Learned estimates of DFT results for possibly hypothetical materials (not first-principles results):

Calculations on Sc2PaPO8 [I-4m2] with ML-r2SCAN+U shifted to the HSE06 gap yield a refractive index at long wavelengths of 1.99.

Calculations on triclinic C12H12CdBr2N2O2 [P-1, #2] with ML-r2SCAN+rVV10 shifted to the HSE06 gap yield a refractive index at long wavelengths of 1.87.